Surrogate-model predictions.

ML-HSE gives Li₇SbO₆ [R3, no. 146] an electronic dielectric constant of 2.92. ML-HSE predicts that Ra₂MoZrO₆ [C2/m, no. 12] has an electronic dielectric constant of 5.13. ML-HSE gives Rb₄Ge₂Se₃Cl₁₀ [R3̄, no. 148] an electronic dielectric constant of 3.30. ML-r2SCAN and r2SCAN+rVV10 gives HfAl₂Si₆H₁₈Se₈ [P3̄, no. 147] an electronic dielectric constant of 4.03. ML-HSE predicts that Bi₃SbTe₄Se₂ [C2/m, no. 12] has an electronic dielectric constant of 22.6. ML-PBEsol+U, on the structure from r2SCAN+U gives AgFeO₂ [R3̄m, no. 166] an electronic dielectric constant of 8.7. ML-HSE gives Sr₄Ca₄P₄OF₂ [I4/mmm, no. 139] an electronic dielectric constant of 5.68. ML-HSE predicts that CaZn₂N₂ [P3̄m1, no. 164] has an electronic dielectric constant of 6.36. ML-HSE predicts that MoBr₂Cl [Pmmn, no. 59] has an electronic dielectric constant of 3.96. ML-r²SCAN predicts that Sr7CaNi4O12 [Pbam] has a r2SCAN high-frequency relative permittivity of 4.62. ML-HSE predicts that BaSr₂In₂Rh₂Se₉ [P1̄, no. 2] has an electronic dielectric constant of 7.72. ML-r²SCAN gives Ca₂MgO₃ [P6₃/mmc, no. 194] an electronic dielectric constant of 3.42.